Machine-learning estimates, not calculations

According to surrogate r2SCAN+rVV10, a CaPtO$_3$(010) (Cmcm)/Cu$_2$CdGeS$_4$(010) (Pmn2$_1$) junction has a W$_{sep}$ of 0.85 J/m2.